Surrogate-model predictions

{"compound": "Cd(0001) on W2C(101) (ζ-Fe2N structure)", "method": "ML-predicted r2SCAN+rVV10", "remark": "this method has passed no lab check, and failed one on pairs that react", "work of separation [J/m2]": 2.22}
{"compound": "PtSi (100)/Ir3Si4 (100) junction", "method": "ML-predicted r2SCAN+rVV10", "work of separation [J/m2]": 4.27}
{"compound": "FeNi3 (100)/YB12 (100) junction", "method": "ML-predicted r2SCAN+rVV10", "work of separation [J/m2]": 4.92}
{"compound": "Ru5Si3 (110)/CaMg2Sb2 (0001) junction", "method": "ML-predicted r2SCAN+rVV10", "remark": "this method failed a lab check: work of separation", "work of separation [J/m2]": 2.37}
{"compound": "Hf3Si2 (110)/Fe3Al2Si4 (001) junction", "method": "ML-predicted r2SCAN+rVV10", "work of separation [J/m2]": 4.25}
{"compound": "Pm-3m ErMg(110) on Pm-3m TbHg(111)", "method": "ML-predicted r2SCAN+rVV10", "work of separation [J/m2]": 2.16}
{"compound": "RbLuS2 (10-14)/AgInSe2 (110) junction", "method": "ML-predicted r2SCAN+rVV10", "work of separation [J/m2]": 0.53}
{"compound": "Fe4N (100)/AcOBr (001) junction", "method": "ML-predicted r2SCAN+rVV10", "remark": "this method failed a lab check: work of separation", "work of separation [J/m2]": 0.48}